Approximate values: calculated results with some random noise added.

The entry for the orthorhombic Ag3Sn(100)/tetragonal AgTcO4(101) contact (remark: this method failed a lab check: a barrier's change between two metals on one substrate) records the approximate r2SCAN+rVV10 with HSE06 band edges Schottky barrier height for holes as about 2.3 eV.
For the amorphous Al2O3–Ni3W interface (remark: a learned potential made the glass; doubtful), the approximate r2SCAN with HSE06 band edges Schottky barrier height for holes is about 3.51 eV.
Note on Pd3B on SiGe(001) (remark: this method failed its lab check): Schottky barrier height for holes with approximate r2SCAN with HSE06 band edges is about 0.28 eV.
For a system consisting of Yb3Ge5 on ZnO(000-1) (remark: this method failed its lab check), the approximate r2SCAN with HSE06 band edges Schottky barrier height for holes is 3.4 eV.
What does approximate r2SCAN with HSE06 band edges give for the Schottky barrier height for holes of Ni5Ga3 on AlGaN2(000-1) (remark: this method failed its lab check)? 1.8 eV.
The approximate r2SCAN+rVV10 with HSE06 band edges value of the Schottky barrier height for holes for monolayer SnS2 on Bi(01-12) (remark: this method failed a lab check: a barrier's change between two contacts, against spectra) is about 1.89 eV.
With approximate r2SCAN with HSE06 band edges, the Schottky barrier height for holes for Cr on InGaP2(001) (remark: this method failed a lab check: a barrier's change between two contacts on one III–V crystal; this method failed a lab check: a barrier's change between two nitrides or other such compounds on Si or Ge) is 1.14 eV.
Approximate r2SCAN with HSE06 band edges | the amorphous ZrO2–crystalline Nb3Al interface, interfacial oxygen 4.5 nm⁻² (remark: a learned potential made the glass; doubtful) | Schottky barrier height for holes | about 4.15 eV
For ErGa3 on 6H-SiC(000-1) (remark: this method failed its lab check; 4f levels left out), we find the approximate r2SCAN with HSE06 band edges Schottky barrier height for holes to be 0.86 eV.
In approximate r2SCAN+rVV10 with HSE06 band edges, the Schottky barrier height for holes associated with the hexagonal TiB2(10-11)/rhombohedral Ga2O3(0001) contact (remark: this method failed a lab check: a barrier's change between two metals on one substrate) is 3.0 eV.
The approximate r2SCAN+rVV10 with HSE06 band edges prediction for the Schottky barrier height for holes of the IrO2(110)/BiOBr monolayer junction (remark: the sheet didn't stay whole; this method failed a lab check: a barrier's change between two contacts, against spectra) is 2.9 eV.
Approximate r2SCAN with HSE06 band edges | Pd on β-Ga2O3(001) (remark: this method failed its lab check) | Schottky barrier height for holes | 2.80 eV
The short answer is that the approximate r2SCAN+rVV10 with HSE06 band edges Schottky barrier height for holes for the hexagonal Pd2Ge(10-10)/trigonal SrMg2N2(10-11) contact (remark: this method failed a lab check: a barrier's change between two metals on one substrate) is about 1.51 eV.
In the case of amorphous Sc0.6La0.4O1.5 in contact with Si (remark: a learned potential made the glass; this method failed its lab check), the valence band discontinuity ΔEv (positive if higher in Si) from approximate r2SCAN with hybrid band edges is about 2.28 eV.
Q: What is the approximate r2SCAN+rVV10 with HSE06 band edges Schottky barrier height for holes for Cmcm Pd3S(001) on P63mc AlN(11-20) (remark: this method failed a lab check: a barrier's change between two metals on one substrate)? A: about 3.0 eV.
